ML-r2SCAN+rVV10, averaged at 300 K predicts that InBrI2 [Cccm] has a mean hole effective mass m<sub>h</sub>* of 1.4 m_0.
ML-r2SCAN with HSE06 band edges gives HfAl3 on Si(111) (remark: this method failed a lab check) an n-SBH of 0.4 eV.